Crystal, Method, Remark, Electron barrier [eV]
CuAl2(211) [I4/mcm] on a Na2HgO2(001) [I4/mmm] substrate, ML-r2SCAN+rVV10 with HSE06 band edges, this method failed a lab check, 1.07
AuSn4(010) [Ccce] on a FeF2(101) [P4_2/mnm] substrate, ML-r2SCAN+rVV10 with HSE06 band edges, this method failed a lab check, 1.98
TiW(111) [Fd-3m] [bcc (111)] on a ZnSe(110) [F-43m] substrate, ML-r2SCAN+rVV10 with HSE06 band edges, this method failed a lab check, 0.63
WC(10-10) [P-6m2] on a MgAl2C2(0001) [P-3m1] substrate, ML-r2SCAN+rVV10 with HSE06 band edges, this method failed a lab check, 1.77
MgAg(110) [Pm-3m] on a BeSe(110) [F-43m] substrate, ML-r2SCAN+rVV10 with HSE06 band edges, this method failed a lab check, 1.40
PrCd(100) [Pm-3m] on a SrTiO3(100) [Pm-3m] substrate, ML-r2SCAN+rVV10 with HSE06 band edges, this method failed a lab check; 4f levels left out, 0.07
HgIn(01-12) [R-3m] on a MgF2(100) [P4_2/mnm] substrate, ML-r2SCAN+rVV10 with HSE06 band edges, this method failed a lab check, 2.12
Ag(111) [Fm-3m] on a NaI(100) [Fm-3m] substrate, ML-r2SCAN+rVV10 with HSE06 band edges, this method failed a lab check, 1.86
Nb2AlC(0001) [P6_3/mmc] on a LaAlO3(01-12) [R-3c] substrate, ML-r2SCAN+rVV10 with HSE06 band edges, this method failed a lab check, 2.08
Ti2InN(0001) [P6_3/mmc] on a MgCl2(0001) [P-3m1] substrate, ML-r2SCAN+rVV10 with HSE06 band edges, this method failed a lab check, 2.07
V6C5(0001) [P3_112] on a FeSi2(201) [Cmce] substrate, ML-r2SCAN+rVV10 with HSE06 band edges, this method failed a lab check, 0.97
Fm-3m Cu(100) on F-43m YNiSb(110), ML-r2SCAN+rVV10 with HSE06 band edges, this method failed a lab check, 0.19
HoRh(111) [Pm-3m] on a CaGa2As2(11-20) [R-3m] substrate, ML-r2SCAN+rVV10 with HSE06 band edges, this method failed a lab check; 4f levels left out, 0.79
Fm-3m ZrC(100) on P-3m1 SrMg2Sb2(0001), ML-r2SCAN+rVV10 with HSE06 band edges, this method failed a lab check, 1.02
IrO2(110) [P4_2/mnm] on a BaTiO3(11-20) [R3m] substrate, ML-r2SCAN+rVV10 with HSE06 band edges, this method failed a lab check, 1.28
ScAl3(110) [Pm-3m] on a FeSi(100) [P2_13] substrate, ML-r2SCAN+rVV10 with HSE06 band edges, this method failed a lab check, 0.77